Estimated by a model fitted to DFT

- I4/mmm La2O2Te(103) on F-43m InP(110): estimated r2SCAN+rVV10 work of separation 0.64 J/m²
- Zr$_{2}$InN(0001) [P6$_{3}$/mmc]/PdAs$_{2}$(111) [Pa$\bar{3}$] interface: estimated r2SCAN+rVV10 work of separation 3.76 J/m²
- Tm(0001) [P6$_{3}$/mmc]/NdPt$_{2}$(111) [Fd$\bar{3}$m] interface: estimated r2SCAN+rVV10 work of separation 3.47 J/m²
- Fe$_{3}$C(010) [Pnma]/BeSiN$_{2}$(010) [Pna2$_{1}$] interface: estimated r2SCAN+rVV10 (remark: this method failed a lab check: work of separation) work of separation 3.53 J/m²